Estimated by a model fitted to DFT

With estimated r²SCAN+rVV10, we obtain for CaGeN2(110) on CaSb2O6(10-12) a work of separation of 1.67 J/m².
With estimated r²SCAN+rVV10, we obtain for LiF(100) on ZnIn2Se4(100) a work of separation of 0.13 J/m².
With estimated r²SCAN+rVV10, we obtain for Ti6Ge5(110) on TiGe2(111) a work of separation of 3.15 J/m².
With estimated r²SCAN+rVV10, we obtain for hexagonal MoS2(0001) on 4H SiC(0001)B a work of separation of 0.71 J/m².
With estimated r²SCAN+rVV10, we obtain for InTe(111) on Ba2ZrS4(101) (remark: this method failed a lab check: work of separation) a work of separation of 0.5 J/m².
With estimated r²SCAN+rVV10, we obtain for Al(111) on AgGaSe2(110) (remark: this method failed a lab check: work of separation) a work of separation of 0.8 J/m².
With estimated r²SCAN+rVV10, we obtain for Pd3S(111) on DyH2(111) a work of separation of 2.6 J/m².
Calculations on the interface between Sr(001) and VB(111) with estimated r²SCAN+rVV10 (remark: this method has passed no lab check, and failed one on pairs that react) yield a work of separation of 2.01 J/m².
With estimated r²SCAN+rVV10, we obtain for TaTe4(100) on RhSi(100) a work of separation of 0.98 J/m².
Calculations on Y3Ge5(001) on Ir2P(100) with estimated r²SCAN+rVV10 yield a work of separation of 5.41 J/m².
Calculations on Mg4Nb2O9(0001) on AlN(10-10) with estimated r²SCAN+rVV10 yield a work of separation of 1.97 J/m².
With estimated r²SCAN+rVV10, we obtain for P63/mmc InGaO3(10-12) on P213 RuSi(100) a work of separation of 1.93 J/m².
Calculations on YPt3(100) on YCu5(10-10) with estimated r²SCAN+rVV10 yield a work of separation of 4.32 J/m².
Calculations on Pt(111) on YbIn(100) with estimated r²SCAN+rVV10 yield a work of separation of 3.73 J/m².
Calculations on Zr3Te(110) on Sr2Ta2O7(010) with estimated r²SCAN+rVV10 (remark: this method failed a lab check: work of separation) yield a work of separation of 1.55 J/m².
Calculations on TiRu(110) on Sb(0001) with estimated r²SCAN+rVV10 yield a work of separation of 2.2 J/m².
Calculations on Hf(10-11) on PtS2(0001) with estimated r²SCAN+rVV10 (remark: this method failed a lab check: work of separation) yield a work of separation of 3.31 J/m².
With estimated r²SCAN+rVV10, we obtain for LaPt2(111) on BaMoO3(111) a work of separation of 3.89 J/m².
Calculations on SrCuAs(0001) on K2S3(110) with estimated r²SCAN+rVV10 yield a work of separation of 1.01 J/m².
With estimated r²SCAN+rVV10, we obtain for W2C(101) on ScVO4(100) (remark: this method failed a lab check: work of separation) a work of separation of 2.38 J/m².
Calculations on WSi2(110) on V2AlC(0001) with estimated r²SCAN+rVV10 yield a work of separation of 5.29 J/m².
Calculations on Pm-3m HfRu(110) on Pbcn W2C(111) with estimated r²SCAN+rVV10 yield a work of separation of 4.39 J/m².
Calculations on R-3 ZnTiO3(0001) on F-43m AlSb(111)B with estimated r²SCAN+rVV10 yield a work of separation of 1.7 J/m².
With estimated r²SCAN+rVV10, we obtain for R32 Ni3S2(10-11) on Fd-3m LaRh2(111) a work of separation of 2.33 J/m².
Calculations on PdCoO2(0001) on Ca2SnO4(010) with estimated r²SCAN+rVV10 (remark: this method failed a lab check: work of separation) yield a work of separation of 2.46 J/m².
With estimated r²SCAN+rVV10, we obtain for Pm-3m KMgH3(110) on Pnma Sb2S3(100) a work of separation of 0.45 J/m².
With estimated r²SCAN+rVV10, we obtain for Pnma LaLuO3(100) on Pnma LaScO3(100) a work of separation of 2.84 J/m².
With estimated r²SCAN+rVV10, we obtain for Fe(100) on Bi2O2Se(103) (remark: this method failed a lab check: work of separation) a work of separation of 1.95 J/m².
Calculations on Cm ScAl3N4(010) [wurtzite (11-20)] on P2/c YTaO4(001) with estimated r²SCAN+rVV10 yield a work of separation of 2.79 J/m².
With estimated r²SCAN+rVV10, we obtain for AgScO2(0001) on B6As(01-12) a work of separation of 1.93 J/m².
With estimated r²SCAN+rVV10, we obtain for Mo3Ge(100) on Sr2SnS4(100) (remark: this method failed a lab check: work of separation) a work of separation of 1.49 J/m².
Calculations on TbAs(100) on Rb2Se(111) with estimated r²SCAN+rVV10 (remark: this method failed a lab check: work of separation) yield a work of separation of 0.37 J/m².